SrGe2 (R-3m), (0001) facet
functional: ML-r2SCAN+rVV10
E_vac − EF: 2.54 eV

Y2Pd3H9 (P6/mmm), (10-11) facet
functional: ML-r2SCAN meta-GGA
E_vac − EF: 4.08 eV

Hg40Te7Pd24S (P-62m), (11-21) facet
functional: ML-r2SCAN+rVV10
E_vac − EF: 4.49 eV

Y3AuGa3 (C2/m), (1 1 -4) facet
functional: ML-r2SCAN meta-GGA
E_vac − EF: 3.56 eV

Y6RuTe2 (P-62m), (11-21) facet
functional: ML-r2SCAN+rVV10
E_vac − EF: 3.12 eV

Y2Mo3Pt4 (P2_1/c), (1 1 0) facet
functional: ML-r2SCAN meta-GGA
E_vac − EF: 3.67 eV

Hf5Si3As (P6_3/mcm), (11-20) facet
functional: ML-r2SCAN meta-GGA
E_vac − EF: 4.15 eV

CuCo5Se8 (F-43m), (2 1 0) facet
functional: ML-r2SCAN meta-GGA
E_vac − EF: 5.21 eV

CaLa5N4 (C2/m), (11-1) surface
functional: ML-r2SCAN meta-GGA
E_vac − EF: 2.47 eV

NbWRe2 (Fm-3m), (1 1 0) facet
functional: ML-r2SCAN meta-GGA
E_vac − EF: 4.76 eV

Zr6CN2 (P4_2/mnm), (1 1 0) facet
functional: ML-r2SCAN meta-GGA
E_vac − EF: 3.29 eV

Hf3N2 (R-3m), (01-12) facet
functional: ML-r2SCAN+rVV10
E_vac − EF: 3.53 eV